Machine-learning estimates, not calculations

ML-estimated r2SCAN+rVV10 predicts that La2BiO2(103) covered by TiRe(100) has an ideal work of separation of 2.25 J/m². ML-estimated r2SCAN+rVV10 predicts that MgAl2Se4(0001) covered by HfW2(111) (remark: this method failed a lab check: work of separation) has an ideal work of separation of 1.05 J/m². ML-estimated r2SCAN+rVV10 gives Pb2OClF(010) covered by LaMg3(100) (remark: this method failed a lab check: work of separation) an ideal work of separation of 0.61 J/m². ML-estimated r2SCAN+rVV10 predicts that Pb(001) on top of Si2N2O(110) (sinoite type) (remark: this method failed its lab check) has an ideal work of separation of 0.82 J/m². ML-estimated r2SCAN+rVV10 gives CrGeTe3(0001) covered by Ge(111) an ideal work of separation of 0.56 J/m². ML-estimated r2SCAN+rVV10 gives SrH2(011) covered by Li2PdO2(001) an ideal work of separation of 0.88 J/m². ML-estimated r2SCAN+rVV10 predicts that Fd-3m SrPd2(110) on R3m NiS(02-21) has an ideal work of separation of 2.13 J/m². ML-estimated r2SCAN+rVV10 predicts that Dy(0001) covered by NdCd(111) has an ideal work of separation of 2.09 J/m². ML-estimated r2SCAN+rVV10 predicts that RbSmO2(10-14) covered by ScB12(110) (remark: this method failed a lab check: work of separation) has an ideal work of separation of 1.59 J/m². ML-estimated r2SCAN+rVV10 predicts that Pm-3m YbIn(111) on Fm-3m Mg2Si(111) (remark: this method failed a lab check: work of separation) has an ideal work of separation of 1.3 J/m². ML-estimated r2SCAN+rVV10 gives SnS(100) covered by IrSi(101) (remark: this method failed a lab check: work of separation) an ideal work of separation of 0.75 J/m². ML-estimated r2SCAN+rVV10 gives LaMg(100) covered by Ir2Si(010) an ideal work of separation of 3.63 J/m². ML-estimated r2SCAN+rVV10 gives Sr2TiO4(001) covered by HoTl(111) (remark: this method failed a lab check: work of separation) an ideal work of separation of 1.34 J/m². ML-estimated r2SCAN+rVV10 gives Cu2HgSiSe4(110) covered by SnO2(100) an ideal work of separation of 0.3 J/m². ML-estimated r2SCAN+rVV10 gives PdTe2(0001) covered by Au(110) an ideal work of separation of 1.42 J/m². ML-estimated r2SCAN+rVV10 predicts that Ru5Si3(010) covered by ZrTe2(0001) has an ideal work of separation of 1.07 J/m². ML-estimated r2SCAN+rVV10 gives TaSe3(10-1) covered by Co2Al9(101) an ideal work of separation of 0.88 J/m². ML-estimated r2SCAN+rVV10 gives P63/mmc CrSb(0001) on P-3m1 CaMg2N2(0001) (remark: this method failed a lab check: work of separation) an ideal work of separation of 1.6 J/m². ML-estimated r2SCAN+rVV10 predicts that CaMg2Sb2(0001) covered by Zr(0001) (remark: this method failed a lab check: work of separation) has an ideal work of separation of 1.64 J/m². ML-estimated r2SCAN+rVV10 predicts that HgF2(111) covered by BaZnOS(110) has an ideal work of separation of 1.44 J/m². ML-estimated r2SCAN+rVV10 predicts that TaON(100) covered by CaCd2P2(0001) has an ideal work of separation of 0.72 J/m². ML-estimated r2SCAN+rVV10 predicts that Fd-3m LaPt2(111) on P-3m1 TiTe2(0001) has an ideal work of separation of 1.52 J/m². ML-estimated r2SCAN+rVV10 gives Cs2O(10-14) covered by MgO(100) an ideal work of separation of 0.6 J/m². ML-estimated r2SCAN+rVV10 predicts that Al(111) on AlF3(10−10) (rhombohedral trifluoride structure) (remark: this method failed a lab check: a work of adhesion's change between two substrates) has an ideal work of separation of 0.29 J/m². ML-estimated r2SCAN+rVV10 predicts that InI(111) covered by CuBS2(110) has an ideal work of separation of 0.27 J/m². ML-estimated r2SCAN+rVV10 gives P63/mmc Mg(0001) on P-3m1 SrMg2Bi2(0001) (remark: this method failed a lab check: work of separation) an ideal work of separation of 0.74 J/m². ML-estimated r2SCAN+rVV10 gives CaTe(100) covered by VB(010) (remark: this method failed a lab check: work of separation) an ideal work of separation of 1.4 J/m². ML-estimated r2SCAN+rVV10 predicts that BaO2(001) covered by Cu2ZnSnS4(100) has an ideal work of separation of 0.35 J/m². ML-estimated r2SCAN+rVV10 gives Fm-3m Li3Sb(111) on I4/mcm TlSe(100) an ideal work of separation of 0.81 J/m². ML-estimated r2SCAN+rVV10 gives Au(001) on top of YF3(001) (β-YF3 type) (remark: this method failed a lab check: a work of adhesion's change between two substrates) an ideal work of separation of 0.56 J/m². ML-estimated r2SCAN+rVV10 predicts that Ti2C(100) covered by CoGa(110) has an ideal work of separation of 3.15 J/m². ML-estimated r2SCAN+rVV10 gives Fm-3m NdTe(100) on P63/mmc AuSn(10-11) an ideal work of separation of 1.43 J/m².